Values estimated by a neural network for materials that may not exist (not calculations).

- SrNiP2O7 (P-1), (01-1) surface, from the bulk band edges: ML-r²SCAN+U IP 7.50 eV
- monoclinic CsLi2Sc3Te6(710) slab (C2/m), from the bulk band edges: ML-r²SCAN+rVV10 IP 4.52 eV
- NiCrF5 (P1), (100) surface, from the bulk band edges: ML-r²SCAN+U IP 8.43 eV
- Be2SbN3 (Cmc21), (100) surface, from the bulk band edges: ML-r2SCAN meta-GGA IP 6.00 eV